Estimates, from a fitted model

# ML-estimated bulk modulus K [GPa]; ML-estimated shear modulus [GPa]; ML-estimated total thermal conductivity [W/(m K)]
Ba2Tb2ZnAs4: 51, 33, 1.07
AsCl2.76N0.24O (Pnma, No. 62): 10.7, 6.0, 0.93
LaTaTi: 65, 25, 6.4
Ni2Ba2SeI2O12: 53, 26, 1.47
Zr2CI: 106, 57, 23.2
AlS: 31.9, 21, 11.6
CoCs2PO4F: 37.0, 18, 1.32
Mo0.4Ti0.6B1.97: 255, 240, 69
Zn3O4: 150, 46, 8.6
Ni2BaO4: 116, 43, 2.78
TiC0.273N0.637: 277, 190, 43.9
MgGe0.97Ti0.03O3: 179, 100, 9.1
Mo0.679W0.291Sb2: 122, 66, 5.1
ScCaSi2O6: 125, 71, 6.6
Ti3Si0.64Ge0.36C2: 174, 140, 33.1
OsEuF6: 31.7, 18, 1.91